# Neural-network predictions (not first-principles results)

NiCoO₂ [P4/mmm, No. 123] / ML-r²SCAN / electron polaron binding: 93 meV
Ir3In7 [Im-3m], neutral Ir vacancy / ML-GGA-PBEsol / change of the net moment by a vacancy: -0.004 μB